Hf12ThCr8Cu3 (Ama2) was studied in ML-r²SCAN, where its intensity reflection coefficient at 450 nm equals 51 %. Within ML-r²SCAN, YScLi<sub>2</sub>Hf (I-4m2) is found to have an intensity reflection coefficient at 450 nm of 55 %. Y<sub>3</sub>Mg<sub>9</sub>Co<sub>4</sub>Pd<sub>8</sub> (P4/mmm) was studied in ML-r²SCAN, where its intensity reflection coefficient at 450 nm equals 54 %. MgPdGa<sub>2</sub> (R3m) was studied in ML-r²SCAN, where its intensity reflection coefficient at 450 nm equals 58 %. Within ML-r²SCAN, SrRh2Li2 (I4/mmm) is found to have an intensity reflection coefficient at 450 nm of 50 %. SrAg<sub>3</sub>Al<sub>2</sub> (P6<sub>3</sub>/mmc) was studied in ML-r²SCAN, where its intensity reflection coefficient at 450 nm equals 57 %. ZrNb<sub>5</sub>W<sub>4</sub> (P4/mmm) was studied in ML-r²SCAN, where its intensity reflection coefficient at 450 nm equals 53 %. La<sub>4</sub>Zn<sub>2</sub>Nb (R-3m) was studied in ML-r²SCAN, where its intensity reflection coefficient at 450 nm equals 61 %. Cu<sub>2</sub>OsGe (F-43m) was studied in ML-r²SCAN, where its intensity reflection coefficient at 450 nm equals 49 %. Within ML-r²SCAN, LaZn<sub>6</sub>Ag<sub>14</sub>Sb (P-4m2) is found to have an intensity reflection coefficient at 450 nm of 66 %. Within ML-r²SCAN, SiPd6Pt5 (Immm) is found to have an intensity reflection coefficient at 450 nm of 64 %. Within ML-r²SCAN, SrLaLu<sub>2</sub>S<sub>4</sub> (P2/m) is found to have an intensity reflection coefficient at 450 nm of 11 %.